Approximate values: calculated results with some random noise added.

Modelling the B_Al–Zr_Al center in wurtzite AlN with approximate PBE0, one finds that the binding energy of the complex for B_Al^{0} + Zr_Al^{+} ⇌ (B_Al-Zr_Al)^{+} (positive if bound) is -0.13 eV.
Entry for Al0.75Ga0.25Sb/InAs on GaSb(001): approximate HSE06+SOC VBO (Al0.75Ga0.25Sb relative to InAs) = 0.42 eV.
The value we adopt for the approximate HSE06 hybrid DFT binding energy of the complex for neutral pair from neutral constituents (positive if bound) of the Be_Ga–Zn_Ga center in monoclinic Ga2O3 is 1.0 eV.
For the (0/-) CTL below the CBM of Al_Si in sinoite (Si2N2O), approximate HSE06 hybrid DFT yields 6.0 eV.
For the C(100) [Fd-3m]/CdS(10-10) [P63mc] heterointerface, the approximate r2SCAN+rVV10 with HSE06 band edges CBO (C relative to CdS) is about 3.13 eV.
The predicted migration barrier in the (0 0 1) plane for Li_i diffusion in ordered zinc-blende In0.5Ga0.5As (charge state +1), using approximate r2SCAN meta-GGA, is about 0.17 eV.
For the junction between AlGaP (Al content 25%) and InAlP (In content 6.25%), coherently strained to (001)-oriented GaP, approximate HSE06+SOC gives the CBO (In0.0625Al0.9375P relative to Al0.25Ga0.75P) as -0.4 eV.
